# Approximate values from a learned model (not calculations)

[ML-r2SCAN+rVV10] P63/mmc Hf(10-11) on P21/c La2Si2O7(001), fit 2 (remark: this method failed a lab check): work of separation = 2.0 J/m²
[ML-r2SCAN+rVV10] BL TiOCl2 (remark: this method failed a lab check): work of separation = 0.20 J/m²
[ML-r2SCAN with HSE06 band edges] monoclinic Mg2InSbN4 (Pc, No. 7), interstitial Mg (Mg_i), at the defect's most favorable μ limit (remark: further charges may be stable): formation energy with Fermi level in mid gap = 2.0 eV
[ML-r2SCAN+rVV10] monoclinic Ca2AuP (P2_1/m, No. 11): electron effective mass = 0.3 m_e
[ML-r2SCAN and r2SCAN+rVV10] WOCl4 (I4): static dielectric constant = 6.3
[ML-r2SCAN+rVV10] film of cubic GaP(110) on orthorhombic Zn2SnO4(010) [spinel (110)] (remark: this method failed a lab check): work of separation = 1.9 J/m²
[ML-r2SCAN with HSE06's shift] amorphous Te-Ge-Sb (18 at.% Ge and 16 at.% Sb, balance Te) (remark: a learned potential made the glass; this method failed a lab check): estimated Tauc gap = 0.5 eV
[ML-r2SCAN+rVV10 with HSE06 band edges] Rh(111) deposited on La2SiO5(−101) (X1 oxyorthosilicate structure): electron barrier = 3.2 eV